Predictions of a model fitted to DFT for materials that may not exist (not first-principles results):

ML-r2SCAN with HSE06 band edges run on Ba1 Bi1 O6 Sb1 (P-31c), aluminum replacing antimony (Al(Sb)) (remark: further charges may be stable) finished: (0/-1) defect level above the top of the valence band = 1.83 eV